Rough figures, taken from calculations and perturbed at random

Task: estimate the approximate r²SCAN result for B migration by the vacancy mechanism in SiC in F-43m (3C, on Si's site, paired with a vacancy of Si, charge 0, unpaired electrons: 1).
Answer: ΔEm for 3D migration 7.19 eV

Task: estimate the approximate HSE result for N on O's site next to Sr on Hf's site in HfO2 in Pca21.
Answer: binding energy of the complex for neutral pair from neutral constituents (> 0 is attractive) 1.88 eV